NaKCl2 (space group R-3m, No. 166); ML-r2SCAN+rVV10; hole effective mass along [001] 3 mₑ